Calculated results with some random noise added

h-BN (space group P63/mmc), B vacancy paired with the N vacancy
functional: approximate HSE06
remark: v_B can rearrange into a lower defect
binding energy (positive if they attract) (between neutral defects): 6.29 eV

silicon, complex of Ge at a Si site and an extra, interstitial Ni atom
functional: approximate HSE06
remark: Ge_Si–Ni_i(0) is lower with its parts further apart
binding energy of the neutral pair: -0.14 eV

monoclinic Ga2O3, Be occupying one Ga site directly beside Mg at a site normally held by Ga
functional: approximate HSE06
binding energy (positive if they attract) (Be_Ga(-1) + Mg_Ga(-1) → Be_Ga–Mg_Ga(-2)): -0.33 eV

wurtzite AlN, B_Al-V_N complex
functional: approximate HSE06
remark: B_Al–v_N can rearrange into a lower defect
binding energy of the complex formed via B_Al(0) + v_N(0) → B_Al–v_N(0): 0.32 eV